Surrogate-model predictions

| Compound | Symmetry | Case | Functional | Remark | Result |
|---|---|---|---|---|---|
| beta-Si3N4 | P63/m | Mg on Si's site next to N on Si's site | ML-predicted HSE | - | E_b for Fermi level at the conduction band minimum (positive if bound) -2.52 eV |
| GaSb | - | interstitial beryllium diffusion, neutral | ML-r²SCAN | - | migration barrier 0.64 eV |
| α-quartz O2Si | - | sodium-sodium pair (Na_i–Na_i) | estimated HSE | shallow levels aren't counted | (2+/0) level relative to the valence band maximum 5.13 eV |
| AlN | - | interstitial cobalt diffusion, +2 charge state | ML-predicted r²SCAN | - | migration barrier 1.62 eV |
| cubic scandium sesquioxide | Ia-3, No. 206 | complex of sodium replacing scandium and lutetium replacing scandium | ML-HSE | shallow levels aren't counted | (0/2-) level relative to the valence band maximum 1.15 eV |
| anatase O2Ti | No. 141 | silicon-carbon pair (Si_O–C_i) | surrogate HSE | shallow levels aren't counted | (4+/2+) level's depth below the conduction band minimum 1.03 eV |
| OZn | - | tin-copper pair (Sn_Zn–Cu_i) | ML-estimated HSE | - | E_b for Sn_Zn^+ + Cu_i^+ + e⁻ → (Sn_Zn–Cu_i)^+ (positive if bound) 0.2 eV |
| α-Al2O3 | - | lutetium-cobalt pair (Lu_Al–Co_i) | ML-HSE | shallow levels aren't counted | (+/0) level relative to the valence band maximum 6.45 eV |
| 4H-SiC | P63mc | Al on Si's site next to Sn on Si's site | ML-predicted HSE | - | E_b for neutral defects (positive if bound) 0.02 eV |
| AsGa | - | manganese-nitrogen pair (Mn_i–N_i) | estimated HSE | shallow levels aren't counted | (+/0) level relative to the valence band maximum 0.53 eV |
| Si | - | interstitial chromium diffusion, +3 charge state | ML-estimated r²SCAN | - | migration barrier 1.33 eV |
| zinc-blende GaP | F-43m | C on Ga's site next to interstitial O | surrogate HSE | - | E_b for Fermi level in the middle of the gap (positive if bound) 0.74 eV |
| β-Ga2O3 | - | silicon-lithium pair (Si_O–Li_i) | ML-estimated HSE | - | E_b for Si_O^2- + Li_i^+ → (Si_O–Li_i)^- (positive if bound) 1.19 eV |
| GaN | - | iron-chlorine pair (Fe_Ga–Cl_i) | estimated HSE | - | E_b for Fe_Ga^0 + Cl_i^+ → (Fe_Ga–Cl_i)^+ (positive if bound) 0.38 eV |
| zinc-blende InP | F-43m | Mo on In's site next to N on P's site | estimated HSE | shallow levels aren't counted | (+/0) level relative to the valence band maximum 1.07 eV |
| Ge | - | zirconium-hydrogen pair (Zr_Ge–H_i) | ML-estimated HSE | shallow levels aren't counted | (+/-) level relative to the valence band maximum 0.37 eV |
| rutile O2Sn | No. 136 | magnesium-chlorine pair (Mg_Sn–Cl_i) | estimated HSE | - | E_b for Mg_Sn^- + Cl_i^+ → (Mg_Sn–Cl_i)^0 (positive if bound) 1.89 eV |
| monoclinic HfO2 | No. 14 | nitrogen-sodium pair (N_O–Na_i) | ML-HSE | - | E_b for neutral defects (positive if bound) 4.3 eV |
| HfZrO4 | Pc | S on O's site next to Si on Hf's site, an ordered alloy | ML-estimated HSE | - | E_b for neutral defects (positive if bound) 1.68 eV |
| ordered zinc-blende As2GaIn | - | interstitial hydrogen diffusion, -1 charge state | estimated HSE | - | migration barrier 0.75 eV |
| hexagonal La2O3 | P-3m1 | C on La's site next to Na on La's site | ML-predicted HSE | - | E_b for C_La^3+ + Na_La^0 → (C_La–Na_La)^3+ (positive if bound) 0.89 eV |
| cuprite (Cu2O) | - | gallium-titanium pair (Ga_Cu–Ti_Cu) | estimated HSE | - | E_b for Ga_Cu^+ + Ti_Cu^+ → (Ga_Cu–Ti_Cu)^2+ (positive if bound) -0.43 eV |
| AlAs | - | barium-antimony pair (Ba_Al–Sb_Al) | ML-estimated HSE | shallow levels aren't counted | (0/-) level relative to the valence band maximum 1.61 eV |
| h-BN | - | fluorine-sodium pair (F_N–Na_i) | ML-predicted HSE | - | E_b for F_N^0 + Na_i^- → (F_N–Na_i)^- (positive if bound) 3.84 eV |
| N2OSi2 | No. 36 | tantalum-nickel pair (Ta_Si–Ni_i) | estimated HSE | shallow levels aren't counted | (-/3-) level's depth below the conduction band minimum 0.25 eV |
| baddeleyite (O2Zr) | - | hafnium-copper pair (Hf_Zr–Cu_i) | surrogate HSE | shallow levels aren't counted | (3+/2+) level relative to the valence band maximum 0.52 eV |
| zircon-type O4SiZr | - | bromine-nitrogen pair (Br_O–N_O) | estimated HSE | - | E_b for Br_O^+ + N_O^2+ → (Br_O–N_O)^3+ (positive if bound) -0.08 eV |
| TeZn | - | carbon-chlorine pair (C_Zn–Cl_Te) | ML-estimated HSE | shallow levels aren't counted | (+/-) level relative to the valence band maximum 1.5 eV |
| 2H-WS2 | P63/mmc | Ga on W's site next to Sn on W's site | ML-predicted HSE | shallow levels aren't counted | (3-/4-) level relative to the valence band maximum 1.48 eV |
| W | Im-3m | Be migration by the vacancy mechanism, bcc, on W's site, paired with a vacancy of W | surrogate r²SCAN | - | migration barrier 1.79 eV |
| diamond-cubic C | - | carbon-vacancy-assisted migration of carbon-site chromium, +2 charge state | surrogate r²SCAN | - | migration barrier 8.06 eV |
| rutile GeO2 | No. 136 | arsenic-sodium pair (As_Ge–Na_Ge) | surrogate HSE | - | E_b for Fermi level in the middle of the gap (positive if bound) 1.42 eV |